Estimates for ideal, clean interfaces

Within estimated r2SCAN+rVV10, cubic ScB₁₂(110) on rhombohedral RbSmS₂(101̄4) (remark: this method failed a lab check: work of separation) is found to have a work of separation of 1.4 J/m².

Within estimated r2SCAN+rVV10, tetragonal Ta₂Si(112) on hexagonal NbSi₂(0001) is found to have a work of separation of 4.4 J/m².

rhombohedral MoB₂(011̄2) on cubic LaS(100) was studied in estimated r2SCAN+rVV10, where its work of separation equals 2 J/m².

Within estimated r2SCAN+rVV10, hexagonal AuSn(101̄0) on hexagonal Si₃N₄(112̄0) (remark: this method failed a lab check: work of separation) is found to have a work of separation of 1.9 J/m².

Within estimated r2SCAN+rVV10, cubic YPt₃(111) on cubic TmAu(111) is found to have a work of separation of 3.2 J/m².

cubic ZrB₁₂(110) on hexagonal NbSe₂(0001) was studied in estimated r2SCAN+rVV10, where its work of separation equals 1.6 J/m².

Within estimated r2SCAN+rVV10, orthorhombic NiSi(001) on hexagonal ZrB₂(0001) is found to have a work of separation of 4.2 J/m².

cubic TaC(100) on orthorhombic TiB(001) was studied in estimated r2SCAN+rVV10, where its work of separation equals 4.5 J/m².

Within estimated r2SCAN+rVV10, hexagonal CuScO₂(101̄0) on orthorhombic CaSc₂O₄(100) is found to have a work of separation of 1.9 J/m².

F-43m CdS(100) on P21/m TiS3(001) was studied in estimated r2SCAN+rVV10, where its work of separation equals 0.3 J/m².

monoclinic HgCdO₂(100) on tetragonal Dy₂O₂Te(101) was studied in estimated r2SCAN+rVV10, where its work of separation equals 1.2 J/m².

Pm-3m SrHg(110) on F-43m AlSb(110) was studied in estimated r2SCAN+rVV10 (remark: this method failed a lab check: work of separation), where its work of separation equals 1.2 J/m².

Fm-3m CaTe(100) on P4/nmm PbBrF(001) was studied in estimated r2SCAN+rVV10, where its work of separation equals 0.2 J/m².

hexagonal Mg(0001) on cubic PrPt₂(110) was studied in estimated r2SCAN+rVV10, where its work of separation equals 2.5 J/m².

Re(0001) on YAlO3(001) (orthorhombic perovskite structure) was studied in estimated r2SCAN+rVV10 (remark: this method failed a lab check: a work of adhesion's change between two substrates), where its work of separation equals 1.7 J/m².

Within estimated r2SCAN+rVV10, cubic ScNi₂(111) on trigonal MgO₂H₂(0001) (remark: this method failed a lab check: work of separation) is found to have a work of separation of 1.4 J/m².

Within estimated r2SCAN+rVV10, cubic Cu(100) on cubic MgAl₂O₄(100) (remark: this method failed a lab check: work of separation) is found to have a work of separation of 1.4 J/m².

Fm-3m TiN(100) on Fm-3m Pt(110) was studied in estimated r2SCAN+rVV10, where its work of separation equals 2.9 J/m².

Within estimated r2SCAN+rVV10, cubic ScPd₃(110) on tetragonal TiAl(110) is found to have a work of separation of 3.8 J/m².

cubic Pt(110) on cubic LaMg₃(110) was studied in estimated r2SCAN+rVV10, where its work of separation equals 4.6 J/m².

tetragonal Ti₅Te₄(110) on orthorhombic TaB(001) was studied in estimated r2SCAN+rVV10, where its work of separation equals 1.9 J/m².

Within estimated r2SCAN+rVV10, I4/mmm TiH2(101) on I-42d CuGaSe2(101) (remark: this method failed a lab check: work of separation) is found to have a work of separation of 1 J/m².

the Sr-terminated SrZrO₃(101)/Mg(0001) interface was studied in estimated r2SCAN+rVV10 (remark: this method failed a lab check: a work of adhesion's change between two substrates), where its work of separation equals 0.7 J/m².

Within estimated r2SCAN+rVV10, cubic InTe(110) on tetragonal LaCuOSe(100) (remark: this method failed a lab check: work of separation) is found to have a work of separation of 0.7 J/m².

tetragonal MnAl(001) on tetragonal Sr₂Nb₅O₉(001) was studied in estimated r2SCAN+rVV10, where its work of separation equals 1.8 J/m².

Within estimated r2SCAN+rVV10, tetragonal BaCu₂O₂(100) on orthorhombic YScO₃(110) is found to have a work of separation of 1.7 J/m².

hexagonal BaAg₅(101̄0) on hexagonal TaB₂(101̄1) was studied in estimated r2SCAN+rVV10, where its work of separation equals 1.6 J/m².

orthorhombic BaH₂(100) on tetragonal SnF₄(001) was studied in estimated r2SCAN+rVV10, where its work of separation equals 1 J/m².

Within estimated r2SCAN+rVV10, the ZrSiO₄(100)/Hf(0001) interface (remark: this method failed a lab check: a work of adhesion's change between two substrates) is found to have a work of separation of 1.8 J/m².

Within estimated r2SCAN+rVV10, rhombohedral HgIn(011̄2) on trigonal HfSe₂(0001) (remark: this method failed a lab check: work of separation) is found to have a work of separation of 0.4 J/m².

cubic SrMg(111) on hexagonal CoSn(202̄1) was studied in estimated r2SCAN+rVV10, where its work of separation equals 1.9 J/m².

Within estimated r2SCAN+rVV10, Cmcm TaB(010) on P6/mmm La10Si8O3(10-10) is found to have a work of separation of 3.4 J/m².